Rough figures, taken from calculations and perturbed at random

We ran approximate HSE06 on Cl_O–La_Al in α-Al₂O₃ and found that its transition level above valence band (+2/+1) is 0.47 eV.
When Mg_Si–Mg_Si in 4H-SiC is calculated with approximate HSE06 (remark: Mg_Si–Mg_Si can rearrange into a lower defect), the binding energy (positive if they attract) (between neutral defects) is 0.23 eV.
When P on Si's site next to Ti on Si's site in β-Si3N4 in P63/m is calculated with approximate HSE06 (remark: some electrons of P_Si–Ti_Si(-4) may be the host's own; P_Si–Ti_Si(-4) may not be converged; some electrons of P_Si–Ti_Si(-5) may be the host's own; P_Si–Ti_Si(-5) may not be converged), the transition level below conduction band (-4/-5) is -0.29 eV.
When Si_Ga–V_O in beta-Ga₂O₃ in #12 is calculated with approximate HSE06 (remark: Si_Ga–v_O(+3) has rearranged away from the named sites), the binding energy (positive if they attract) (Fermi level at the host's own trapped hole's level) is -0.65 eV.